Predictions of a model fitted to DFT for known or invented materials

Ag₂ScInSe₄ (C2) was studied in ML-r²SCAN+rVV10, where its specific isochoric heat capacity c_v at T = 298 K equals 0.28 J/g·K.